Estimates, from a fitted model

Per our discussion, Eu0.01La0.99Cl3Pt3O12 has an ML-estimated forbidden gap of 3.2 eV.
Per our discussion, Rb1.96K0.04AgBiBr6 has an ML-estimated forbidden gap of 2.0 eV.
Per our discussion, BaGa0.97Nd0.03AlS4 has an ML-estimated forbidden gap of 4.1 eV.
Per our discussion, Cs2Pb(IBr2)2 has an ML-estimated forbidden gap of 1.8 eV.